Surrogate-model predictions

Hf migration by the vacancy mechanism in ZnTe (space group F-43m) (zinc-blende, on Zn's site, paired with a vacancy of Zn, charge -2) was studied in ML-predicted DFT (r2SCAN), where its migration barrier equals 1.46 eV.
Within ML-hybrid DFT (HSE06), a pair made of interstitial O and a Pd-on-C substitution in 3C-silicon carbide (remark: shallow levels aren't counted) is found to have a charge-state transition level (0/1-) under the CBM of 0.56 eV.
Interstitial Li next to interstitial Ni in rutile SnO2 (space group P42/mnm) was studied in ML-estimated hybrid DFT (HSE06), where its pair binding energy for Fermi level at the conduction band minimum (energy released on pairing) equals 0.24 eV.
Ge on Ga's site next to Mn on Ga's site in wurtzite GaN (space group P63mc) was studied in ML-predicted hybrid DFT (HSE06), where its pair binding energy for neutral defects (energy released on pairing) equals 2.12 eV.
Sn on Hf's site next to W on Hf's site in HfO2 (space group Pca21) was studied in ML-hybrid DFT (HSE06) (remark: shallow levels aren't counted), where its charge-state transition level (2+/1+) referenced to the VBM equals 3.08 eV.
Within estimated hybrid DFT (HSE06), Sc on Al's site next to interstitial Mn in alpha-Al2O3 (space group R-3c) (remark: shallow levels aren't counted) is found to have a charge-state transition level (2+/1+) referenced to the VBM of 3.37 eV.
Fe on Ti's site next to Ga on Sr's site in tetragonal SrTiO3 (space group I4/mcm) was studied in ML-predicted hybrid DFT (HSE06), where its pair binding energy for Fermi level in the middle of the gap (energy released on pairing) equals 0.05 eV.
Within estimated hybrid DFT (HSE06), a pair made of interstitial N and interstitial Fe in diamond (carbon) (remark: shallow levels aren't counted) is found to have a charge-state transition level (1+/0) referenced to the VBM of 2.63 eV.
A pair made of a Mo-on-Ga substitution and a Hf-on-Ga substitution in beta-gallium(III) oxide was studied in ML-estimated hybrid DFT (HSE06), where its pair binding energy for neutral defects (energy released on pairing) equals 0.07 eV.
Migration of the Y<sub>Cd</sub>–V<sub>Cd</sub> pair in zincblende cadmium telluride (singly negative) was studied in ML-predicted DFT (r2SCAN), where its migration barrier equals 1.25 eV.
Within ML-DFT (r2SCAN), Ta interstitial migration in bulk 2H-molybdenum disulphide (triply positive) is found to have a migration barrier of 1.42 eV.
Within ML-estimated hybrid DFT (HSE06), Be on In's site next to Hf on In's site in bixbyite In2O3 (space group Ia-3) is found to have a pair binding energy for neutral defects (energy released on pairing) of 1.99 eV.